intermetallic Ag2Al13 (No. 2) by ML-r2SCAN → imaginary dielectric function ε2 (interband only) at 0.5 eV 219
HfIr5Ga (Pm) by ML-r2SCAN → imaginary dielectric function ε2 (interband only) at 0.5 eV 78
KMnV5Se2O2 (No. 12) by ML-r2SCAN+rVV10 → imaginary dielectric function ε2 (interband only) at 0.5 eV 8
calcium lanthanum nickel antimonide (CaLaNi2Sb2) (No. 194) by ML-r2SCAN → imaginary dielectric function ε2 (interband only) at 0.5 eV 32
intermetallic Cu4Mn3Al (No. 166) by ML-r2SCAN → imaginary dielectric function ε2 (interband only) at 0.5 eV 56
hafnium manganese gallium telluride (Hf21Mn4Ga3Te8) (No. 189) by ML-r2SCAN → imaginary dielectric function ε2 (interband only) at 0.5 eV 48
tin palladium arsenide (SnPd3As2) (No. 99) by ML-r2SCAN → imaginary dielectric function ε2 (interband only) at 0.5 eV 73
neodymium yttrium germanide (NdYGe) (No. 139) by ML-r2SCAN → imaginary dielectric function ε2 (interband only) at 0.5 eV 21
intermetallic Zr6ZnGa5 (No. 215) by ML-r2SCAN → imaginary dielectric function ε2 (interband only) at 0.5 eV 55
Sr2PdRh2 (C2/m) by ML-r2SCAN → imaginary dielectric function ε2 (interband only) at 0.5 eV 37
rhenium arsenide (Re3As4) (No. 12) by ML-r2SCAN → imaginary dielectric function ε2 (interband only) at 0.5 eV 31
Zn2GaGePd5Pt2 (No. 47) by ML-r2SCAN → imaginary dielectric function ε2 (interband only) at 0.5 eV 59